triclinic CdInCu$_2$O$_6$ (P-1) by ML-HSE06 => birefringence 0.696
orthorhombic AuYS$_2$ (P2$_1$2$_1$2$_1$) by ML-HSE06 => birefringence 0.246
monoclinic Sn$_2$SeS (P2$_1$/m) by ML-r2SCAN and r2SCAN+rVV10 => birefringence 0.247
monoclinic CuH$_{10}$C$_{10}$P$_2$S$_2$Pu (C2) by ML-HSE06 => birefringence 0.246
rhombohedral Cu$_2$GeO$_4$ (R-3m) by ML-r2SCAN+U and PBEsol+U => birefringence 0.257
triclinic Ba$_3$Sn$_2$Ge$_4$Pb$_3$O$_{18}$ (P-1) by ML-r2SCANh, of the electrons alone, at long wavelengths => birefringence 0.036
triclinic Cs$_2$ZnCdTe$_2$Au$_2$Se$_2$ (P-1) by ML-r2SCAN and r2SCAN+rVV10 => birefringence 0.422
monoclinic PbRuSn$_4$GaO$_{11}$ (Cc) by ML-HSE06 => birefringence 0.083
rhombohedral HfNiO$_3$ (R-3) by ML-HSE06 => birefringence 0.073
orthorhombic FeLiF$_3$ (Cmcm) by ML-HSE06 => birefringence 0.026
monoclinic Al$_2$Li$_2$SeS$_3$ (C2) by ML-HSE06 => birefringence 0.025
monoclinic C$_4$H$_{10}$Br$_2$FeN$_2$ (C2/c) by ML-HSE06 => birefringence 0.058
CsAu(IO3)4 (C2) by ML-r²SCAN => birefringence 0.264
triclinic HgCuN$_2$O$_7$ (P1) by ML-r2SCAN+U and HSE06 => birefringence 0.196
rhombohedral HoSbS$_3$ (R3m) by ML-r2SCAN, of the electrons alone, at long wavelengths => birefringence 0.504
monoclinic Cd$_3$K$_5$B$_3$TeSe$_{11}$ (Cc) by ML-r2SCAN and r2SCAN+rVV10 => birefringence 0.273
tetragonal Bi$_2$LaO$_4$Cl (P4/mmm) by ML-r2SCAN and HSE06 => birefringence 0.170
SiAg2HgAs6 (Pmmn) by ML-r²SCAN => birefringence 0.266
orthorhombic Tb$_2$SrS$_4$ (Pnma) by ML-HSE06 => birefringence 0.072
NiTh(BO3)2 (R-3) by ML-HSE06 => birefringence 0.094
Li6La4Al2Se3S3O6 (P4mm) by ML-r²SCAN => birefringence 0.086
trigonal SnBaN$_2$ (P312) by ML-HSE06 => birefringence 0.067
orthorhombic LuF$_3$ (Cmcm) by ML-r²SCAN => birefringence 0.038
rhombohedral ZnSnB$_2$O$_6$ (R-3) by ML-r2SCAN, of the electrons alone, at long wavelengths => birefringence 0.111